To the reader: each result here is what a machine-learned model estimates the named functional would give, not a calculation or measurement. Some random noise has been added.

In the surrogate r2SCAN description of CuAl2-type Ni2B(101) covered first with C at a dose of 5.2e14 cm^-2 and then with Pt(111) (remark: not checked against measurements), the work of adhesion (energy per area to part the interface into relaxed surfaces, leaving the impurity where the energy is lower) is 2.66 J/m2.
Property: interfacial work of separation (both surfaces relaxed, impurity retained by the one that binds it more strongly); system: a layer of Pb(111) on a substrate of ruthenium diboride-type RuB2(110) with B at a dose of 4.6e14 cm^-2 sandwiched between them (remark: not checked against measurements); surrogate r2SCAN value: 1.22 J/m2.
For a layer of TiAl(101) on a substrate of rhombohedral trifluoride-type AlF3(01-12) with 0.20 ML of Cl sandwiched between them (remark: not checked against measurements), the separation energy per unit area (after relaxation, impurity kept on the side that minimizes the energy) at the surrogate r2SCAN level of theory is about 0.5 J/m2.
Surrogate r2SCAN predicts the impurity-modified work of separation for Sn(100) on β-gallia-type Ga2O3(100) with 12.2 S atoms per square nanometre trapped beneath the film (remark: not checked against measurements) to be 0.2 J/m2.
In the case of Ta2C(01-11) (anti-CdI2 structure) coated with K(110), with an amount of B equivalent to 2.50 ML at the boundary (remark: not checked against measurements), the film-substrate work of separation (including relaxation, with the impurity remaining on the surface where it is more stable) from surrogate r2SCAN is 1.3 J/m2.
At the surrogate r2SCAN+rVV10 level, the film-substrate work of separation (including relaxation, with the impurity remaining on the surface where it is more stable) for the Tl(0001)/B-ended aluminium diboride-type TaB2(0001) boundary decorated with N at an areal density of 5.4 nm^-2 (remark: this method has passed no lab check, and failed one on pairs that react) is 1.2 J/m².
Checked the surrogate r2SCAN+rVV10 relaxed work of adhesion for CoAl(110) deposited over Cl at 11.4 atoms per nm² on MgO(001) (rock salt structure) (remark: this method failed a lab check: a work of adhesion's change between two substrates) and got about 0.58 J/m2.
With exchange and correlation described by surrogate r2SCAN, the relaxed separation energy per unit area for TaN(001) (rock salt structure) covered first with S at a dose of 7.6e14 cm^-2 and then with Al3Sc(111) (remark: not checked against measurements) is 1.0 J/m².
For the Ni(001)/β-gallia-type Ga2O3(010) boundary decorated with O at an areal density of 11.6 nm^-2 (remark: this method failed a lab check: a work of adhesion's change between two substrates), the impurity-modified work of separation at the surrogate r2SCAN+rVV10 level of theory is about 1.63 J/m².
The relaxed adhesion energy (work per area to split the interface, minimized over which surface keeps the impurity) that surrogate r2SCAN+rVV10 assigns to the In(101)/SiC(11-20) (4H structure) junction incorporating 5.6 H atoms per square nanometre (remark: this method failed its lab check) is 1.1 J/m2.
Checked the surrogate r2SCAN+rVV10 work of separation after relaxation for the Cu(111)/Sc-ended ScB2(0001) (aluminium diboride structure) stack with an amount of N equivalent to 0.14 ML between the layers (remark: this method has passed no lab check, and failed one on pairs that react) and got about 3.1 J/m2.
Density functional theory with surrogate r2SCAN puts the relaxed interfacial work of separation for the Ir(001)/rock salt-type TiN(001) interface with 8.7 atoms of B per square nanometre (remark: not checked against measurements) at 1.9 J/m2.
Applied to the interface between NiAl(110) and Y-ended YB2(11-21) (aluminium diboride structure) containing 1.2e15 atoms/cm² of Ti (remark: not checked against measurements), surrogate r2SCAN gives the work of separation (relaxed, with the impurity staying on whichever surface gives the lower energy) as 2.9 J/m².
Within surrogate r2SCAN+rVV10, the relaxed work of separation (impurity left on the energetically preferred surface) for Cu(111) deposited over 6.7 B atoms per square nanometre on orthorhombic perovskite-type NaTaO3(010) (remark: this method failed a lab check: a work of adhesion's change between two substrates) comes to about 1.0 J/m².
Surrogate r2SCAN+rVV10 predicts the film-substrate work of separation (including relaxation, with the impurity remaining on the surface where it is more stable) for the interface between Rh(111) and rock salt-type TiN(001) containing a sheet density of 5.6e14 Cr atoms per cm² (remark: this method has passed no lab check, and failed one on pairs that react) to be 4.07 J/m2.
